Machine-learning estimates, not calculations

| crystal | space group | case | method | result |
|---|---|---|---|---|
| monoclinic ZrO2 | - | Ca substitutional on Zr paired with a Mg substitutional on Zr | ML-predicted DFT-HSE06 | association energy (Ca_Zr^{2-} + Mg_Zr^{0} -> (Ca_Zr–Mg_Zr)^{2-}, > 0 is attractive) 0.81 eV |
| monoclinic HfO2 | - | I substitutional on O paired with a Nb substitutional on Hf | ML-estimated DFT-HSE06 | association energy (I_O^{3+} + Nb_Hf^{+} -> (I_O–Nb_Hf)^{4+}, > 0 is attractive) -0.34 eV |
| 4H-SiC | P63mc | Ba on Si's site next to Sn on Si's site | ML-estimated DFT-HSE06 | association energy (EF at midgap, > 0 is attractive) 0.03 eV |
| wurtzite GaN | P6_3mc | Nb substitutional on Ga paired with an interstitial Be atom | ML-predicted DFT-HSE06 | association energy (Nb_Ga^{0} + Be_i^{2+} -> (Nb_Ga–Be_i)^{2+}, > 0 is attractive) 0.55 eV |